Machine-learning estimates, not calculations

ML-estimated HSE06 predicts that the first-neighbour pair formed by the Y_Al substitutional defect and substitutional Sr on the Al site in wurtzite AlN has a binding energy (positive if they attract) (Sr_Al(-1) + Y_Al(0) → Sr_Al–Y_Al(-1)) of -0.04 eV.
estimated HSE06 predicts that a complex of substitutional Cl on the N sublattice and Sc on the Ga site in wurtzite GaN (P63mc) has a binding energy, neutral complex from neutral partners of 0.26 eV.
estimated HSE06 gives a nearest-neighbor pair of Al substituting for W and Al replacing a W atom in tungstenite (WS2) (P63/mmc) a stabilization energy of the pair in Al_W(-2) + Al_W(-1) → Al_W–Al_W(-3) of -0.7 eV.
surrogate HSE06 predicts that the Se-on-O substitution paired with a single C atom replacing O at nearest-neighbour distance in monoclinic ZrO2 has a pair binding energy at total charge +1 of 1.24 eV.
ML-HSE06 gives fluorine substituting for oxygen paired with a nickel atom at an interstitial site in polar orthorhombic HfO2 a pair binding energy (F_O(+1) + Ni_i(0) → F_O–Ni_i(+1)) of 0.21 eV.
ML-estimated HSE06 predicts that gold in place of one carbon atom next to substitutional magnesium on the silicon sublattice in 4H-SiC (P63mc) has a binding energy (positive if they attract) (Au_C(+1) + Mg_Si(+1) → Au_C–Mg_Si(+2)) of 2.29 eV.
surrogate HSE06 gives a single N atom replacing O directly beside Ga at a site normally held by Sc in cubic Sc2O3 an association energy for Ga_Sc(-2) + N_O(-1) → Ga_Sc–N_O(-3) of -0.39 eV.
ML-predicted HSE06 predicts that a N_i interstitial beside a V_Si vacancy in diamond cubic Si has a binding energy of the pair in charge state -1 of 2.76 eV.
estimated HSE06 gives Fe on the Al site next to a Mo_Al substitution in alpha-Al2O3 a binding energy for Fe_Al(-1) + Mo_Al(+1) → Fe_Al–Mo_Al(0) of 0.9 eV.
ML-HSE06 gives germanium substituting for zinc paired with a hydrogen atom at an interstitial site in crystalline InGaZnO4, with Ga and Zn ordered in rows a binding energy (attraction positive) for Ge_Zn(+2) + H_i(+1) + 2 e⁻ → Ge_Zn–H_i(+1) of -0.52 eV.
estimated HSE06 predicts that the Ca_Ge-Cl_O complex in alpha-quartz GeO2 (P3121) has a binding energy of the pair in charge state -1 of 2.35 eV.
ML-HSE06 gives a nearest-neighbor pair of F in place of one O atom and substitutional Cl on the O sublattice in tetragonal rutile SnO2 a binding energy (positive if they attract) (Fermi level at mid-gap) of -0.19 eV.
ML-estimated HSE06 predicts that interstitial Cl next to interstitial Fe in diamond has a pair binding energy at total charge +2 of 0.21 eV.
ML-HSE06 predicts that the H_i-Na_i pair in zinc-blende ZnSe (F-43m) has a reaction energy gain for H_i(-1) + Na_i(+1) → H_i–Na_i(0) of 0.76 eV.
estimated HSE06 predicts that the Sb monovacancy with one Fe atom in an interstitial position as its nearest neighbour in GaSb-I has a binding energy (positive if they attract) (v_Sb(+1) + Fe_i(0) → v_Sb–Fe_i(+1)) of 0.97 eV.
ML-predicted HSE06 predicts that I on As's site next to interstitial Ni in zinc-blende GaAs has a binding energy (Fermi level at mid-gap) of 0.05 eV.